glassy Ge$_{0.77}$Mg$_{0.23}$O$_{1.332}$N$_{0.292}$ by ML-HSE (remark: a learned potential made the glass) → estimated gap with tail states 3.72 eV
amorphous Si96Al4 oxynitride with 27% N by ML-HSE (remark: a learned potential made the glass) → estimated gap with tail states 4.84 eV
glassy 60.1SiO$_{2}$-23.1Al$_{2}$O$_{3}$-16.8La$_{2}$O$_{3}$ (mol%) by ML-HSE (remark: a learned potential made the glass) → estimated gap with tail states 5.64 eV
glassy Si$_{0.93}$Al$_{0.07}$O$_{1.454}$N$_{0.341}$ by ML-HSE (remark: a learned potential made the glass) → estimated gap with tail states 5.06 eV
glassy Si$_{0.78}$Ti$_{0.22}$O$_{1.687}$N$_{0.209}$ by ML-r²SCAN (remark: a learned potential made the glass) → estimated gap with tail states 2.48 eV
glassy As$_{17}$Ge$_{6}$Se$_{77}$ by ML-r2SCAN+D3 (remark: a learned potential made the glass) → estimated gap without tail states 1.67 eV
glassy 29.3La$_{2}$O$_{3}$-49.6SiO$_{2}$-21.1Y$_{2}$O$_{3}$ (mol%) by ML-r²SCAN (remark: a learned potential made the glass) → estimated gap with tail states 4.40 eV
glassy 81SiO$_{2}$-16.7La$_{2}$O$_{3}$-2.4Ta$_{2}$O$_{5}$ (mol%) by ML-HSE (remark: a learned potential made the glass) → estimated gap with tail states 5.72 eV